Formula & Space group & Case & Functional & Result \\
\hline
Sr$_4$Pt$_3$O$_{10}$ & Cmce, No. 64 & (110) face, from the bulk band edges & ML-HSE06 & electron affinity (EA) 2.14 eV \\
LaFe$_3$O$_4$ & Pm$\bar{3}$n, No. 223 & - & ML-r2SCAN & κ$_{min}$ 1.30 W/mK \\
ZrPt$_4$Pd & F$\bar{4}$3m, No. 216 & - & ML-r2SCAN & Poisson ratio 0.314 \\
Ba$_4$RaTe$_5$ & R$\bar{3}$m, No. 166 & - & ML-r2SCAN with spin–orbit coupling & VB spin splitting 0.00 meV \\